Neural-network predictions for real and hypothetical materials

Compound	Space group	Case	Functional	Remark	Result
Ag1 Bi1 Se1	No. 62	-	ML-r2SCAN+rVV10	-	estimated least direct gap with spin-orbit coupling 0.29 eV
B6 Ir1 Re1 W1	No. 6	-	ML-r²SCAN	-	volume 9.12 Å³/atom
CdInAlTeS3	P1	-	ML-HSE06	-	estimated band gap with spin-orbit coupling 2.43 eV
Ga3 Hf4 Pt1	No. 25	-	ML-r²SCAN	-	interband ε2 (0.75 eV) 46.5
Ba1 Cd1 Se1(1 0 0) surface	No. 28	-	ML-r2SCAN+rVV10	-	tensile surface stress averaged over directions 0.16 N/m
Ga1 N1	No. 186	Si_Ga center	ML-r2SCAN with HSE06 band edges	further charges may be stable	transition level below conduction band (+1/0) 0.01 eV
Mo4 Rh1 Sc2 Si2	No. 139	-	ML-r²SCAN	-	rms Fermi velocity 3.52 ×10⁵ m/s
Ag1 Cd6 Ga4 Na3 Te14	No. 2	-	ML-r2SCAN+rVV10	-	vibrational free energy (298 K) -64 meV/atom
Au2 Zn1 Zr1	No. 59	-	ML-r²SCAN	-	interband ε2 (2 eV) 16.8
Au1 P7 Si3 Sr4	No. 218	-	ML-r2SCAN+rVV10	-	vibrational free energy (600 K) -128 meV/atom
Te-In glass (9 at.% In, balance Te)	-	-	ML-r2SCAN+rVV10	a learned potential made the glass	mean bond length 2.869 Å
Rb3CoMo11RhO36	P-31c	at 300 K	ML-r2SCAN+U	-	lattice thermal conductivity in 100 nm grains 1.19 W/(m K)